This document contains no calculations or measurements, only machine-learned estimates of what each named method would give. Some random noise has been added.

Note on the Se_Si substitutional defect at the TaRh3/Si(001) interface (remark: an idealized interface): solute segregation energy (energy with the dopant at its preferred interface site less that with it in the semiconductor) with ML-estimated r2SCAN is -1.8 eV.
Within ML-estimated r2SCAN, the interface segregation energy (lowest-energy interface site minus semiconductor bulk site) for interstitial H at the interface between Er3Si5 and Si(110) (remark: an idealized interface) comes to about -1.75 eV.
The solute segregation energy (energy with the dopant at its preferred interface site less that with it in the semiconductor) that ML-estimated r2SCAN assigns to Sn substituting for Si at the interface between TiNi and SiGe(110) (remark: an idealized interface) is -0.33 eV.
For the Se-on-Si substitution at the plane of contact between ZrCr2 and Si(001) (remark: an idealized interface), ML-estimated r2SCAN gives the interfacial segregation energy as -1.9 eV.
Within ML-estimated r2SCAN, the segregation energy for Te on a host lattice site at the interface of Si(110) with an overlayer of LaGe (remark: an idealized interface) comes to -2.7 eV.
The ML-estimated r2SCAN value of the segregation energy for the Cu interstitial in the interfacial region of RhGe (MnP type)/SiGe(110) (remark: an idealized interface) is about -1.6 eV.
With ML-estimated r2SCAN, the interface segregation energy (lowest-energy interface site minus semiconductor bulk site) for interstitial Mo at the junction of Cd and Si(110) (remark: an idealized interface) is -1.03 eV.
The ML-estimated r2SCAN result for the segregation energy (minimum dopant energy over interface sites minus its energy within the semiconductor) of the Sc_i defect at the ZrSi2/Ge(001) interface (remark: an idealized interface) is about -2.4 eV.
Modelling an extra Hf atom between lattice sites at an interface site in the Ru/Ge(111) stack (remark: an idealized interface) with ML-estimated r2SCAN, one finds that the segregation energy (best interface site versus semiconductor bulk, negative values favour pile-up) is about -3.0 eV.
In this work, the minimum segregation energy (interface minus semiconductor interior, at the most favourable site) for an extra Ta atom between lattice sites at the buried interface of YGa2-covered SiGe(110) (remark: an idealized interface) at the ML-estimated r2SCAN level is about -1.29 eV.
Here the dopant segregation energy (best interface site relative to the semiconductor interior, negative if the interface is preferred) for B at a site normally held by Si at an interface site in the Pt2Si/SiGe(110) stack (remark: an idealized interface) is given by ML-estimated r2SCAN as 0.59 eV.
The value we adopt for the ML-estimated r2SCAN best-site segregation energy of an interface between Pd and Si(110) containing Te occupying one Si site (remark: an idealized interface) is about -2.12 eV.
Our ML-estimated r2SCAN estimate of the segregation energy (minimum dopant energy over interface sites minus its energy within the semiconductor) for Hf3Si2 (U3Si2 type) on Ge(111) with interstitial Al at the interface (remark: an idealized interface) is -3.0 eV.
The ML-estimated r2SCAN result for the best-site segregation energy (interface minus semiconductor interior) of the Sc interstitial at the interface of amorphous Al2Ti2O7 on Si(001) (remark: an idealized interface; a learned potential made the glass) is -3.0 eV.
System: one Ga atom in place of a host Si atom at the junction of Ti5Si3 and SiGe(001) (remark: an idealized interface); functional: ML-estimated r2SCAN; bulk-to-interface transfer energy (dopant energy at the best interface site minus that in the semiconductor): -0.5 eV.
Turning to one Sb atom in place of a host Ge atom at the interface of amorphous Sc0.9Si0.1O1.55 on Ge(001) (remark: an idealized interface; a learned potential made the glass), the ML-estimated r2SCAN interfacial segregation energy amounts to -0.46 eV.
